{"compound": "Ag2GeSe2S", "space_group": "Cmc21", "method": "ML-r2SCAN+rVV10", "vibrational Helmholtz free energy at 50 K [meV/atom]": 24}
{"compound": "Y3LaO6 (yttrium lanthanum oxide)", "space_group": "Cmc2_1", "method": "ML-r2SCAN", "vibrational Helmholtz free energy at 50 K [meV/atom]": 56}
{"compound": "AlGeAsSe", "space_group": "P3m1", "method": "ML-r2SCAN+rVV10", "vibrational Helmholtz free energy at 50 K [meV/atom]": 36}
{"compound": "intermetallic LaCo2Al9", "space_group": "P6mm", "method": "ML-r2SCAN", "single-crystal elastic constant C44 [GPa]": 68}
{"compound": "Sr3Al3N5 (strontium aluminum nitride)", "space_group": "P-1", "method": "ML-r2SCAN", "optical reflectivity at photon energies below E_g": 0.14}
{"compound": "La2ZnPdO6 (lanthanum zinc palladium oxide)", "space_group": "R-3", "method": "ML-r2SCAN shifted to the HSE06 gap", "ordinary refractive index at 589 nm": 2.6}
{"compound": "intermetallic Hf2Co2Al", "space_group": "Immm", "method": "ML-r2SCAN", "worst-axis ρ_0λ [×10⁻¹⁶ Ω m²]": 24}
{"compound": "Ba2HgP2 (barium mercury phosphide)", "space_group": "Cmc2_1", "method": "ML-DD-r2SCANH with spin-orbit coupling", "lowest direct band-to-band transition energy minus band gap in DD-r2SCANH [eV]": 0.01}
{"compound": "Ti2RhGa3", "space_group": "Fd-3m", "method": "ML-PBEsol", "magnetization M [μB/atom]": 0.00}
{"compound": "intermetallic BaZr2Zn", "space_group": "P4mm", "method": "ML-r2SCAN", "interband imaginary permittivity ε″ at 1.5 eV": 25}
{"compound": "Ba7Y16PPd27", "space_group": "P4/mmm", "method": "ML-r2SCAN", "single-crystal elastic constant C12 [GPa]": 52}
{"compound": "Cs4RbZnI6Br3", "space_group": "Ccce", "method": "ML-r2SCAN+rVV10 and r2SCAN", "centre of the most intense infrared absorption band [cm-1]": 145}
{"compound": "Im-3m Nb(100) on Pm-3m BaMoO3(111)", "method": "ML-r2SCAN+rVV10", "closest atomic contact across the interface [Å]": 2.2}
{"compound": "ZnCaTe3O8", "space_group": "C2", "method": "ML-r2SCAN+U", "κ_min [W/(m K)]": 0.69}
{"compound": "BaCa2Si3O9", "space_group": "P-1", "system": "at 300 K", "method": "ML-r2SCAN", "thermal diffusivity of the lattice [mm²/s]": 1.1}
{"compound": "K6HF5", "space_group": "C2/m", "method": "ML-r2SCAN shifted to the HSE06 gap", "ν_d": 53}
{"compound": "Fm-3m NaCl(100) on P4/nmm PrOI(001)", "method": "ML-r2SCAN+rVV10", "closest atomic contact across the interface [Å]": 3.5}
{"compound": "CsTa3Bi4Te", "space_group": "P6/mmm", "method": "ML-r2SCAN", "magnetization M [μB/atom]": 0.00}
{"compound": "Mg2ScSbO6", "space_group": "R3", "method": "ML-r2SCAN", "density ρ [g/cm³]": 4.7}
{"compound": "Nb2VCo3O12", "space_group": "P1", "method": "ML-r2SCAN+U shifted to the HSE06 gap", "ideal solar cell efficiency η (thickness L = 0.5 μm, direct absorption) [%]": 5}
{"compound": "ScCoNiF7 (scandium cobalt nickel fluoride)", "space_group": "P-1", "method": "ML-r2SCAN+U", "E [GPa]": 89}
{"compound": "Fr3Y2Br9", "space_group": "R-3c", "system": "at 300 K", "method": "ML-r2SCAN+rVV10", "median phonon mean free path for heat conduction [nm]": 5}
{"compound": "intermetallic NdIrGa", "space_group": "C2", "method": "ML-r2SCAN", "DOS at the Fermi level (SOC included) [per eV per atom]": 0.58}
{"compound": "BeGaON", "space_group": "Pmc2_1", "method": "ML-r2SCAN", "refractive index": 2.0}
{"compound": "La4As2O3", "space_group": "I4/mmm", "method": "ML-r2SCAN+rVV10", "E [GPa]": 91}
{"compound": "MnHf(AsO4)2", "space_group": "I-4m2", "system": "300 K", "method": "ML-r2SCAN+U", "cutoff frequency for 50% of the phonon heat transport [cm-1]": 72}
{"compound": "Ni3P2O8", "space_group": "Cmce", "system": "(010) face", "method": "ML-r2SCAN+U", "occupied surface-state energy referenced to the valence band top [eV]": 0.36}
{"compound": "Na2AlBSe4", "space_group": "I-4", "method": "ML-r2SCAN", "c-axis hole mass m_h,c [m_0]": 0.5}
{"compound": "Rb2NaLuF6", "space_group": "I4/m", "method": "ML-r2SCAN shifted to the HSE06 gap", "ideal solar cell efficiency η (thickness L = 0.5 μm, direct absorption) [%]": 0}
{"compound": "ZnBi2Te4 (zinc bismuth telluride)", "space_group": "Imma", "method": "ML-r2SCAN shifted to the HSE06 gap", "ideal solar cell efficiency η (thickness L = 0.5 μm, direct absorption) [%]": 14}
{"compound": "intermetallic SrPdBi2", "space_group": "P4/nmm", "method": "ML-r2SCAN+rVV10", "volume-normalised absorption cross-section of a small spherical particle in water over 400–700 nm [μm²/μm³]": 34}
{"compound": "intermetallic Ca2Cu3AgAl4", "space_group": "P-4m2", "method": "ML-r2SCAN", "absolute DOS spin polarization at E_F [%]": 5}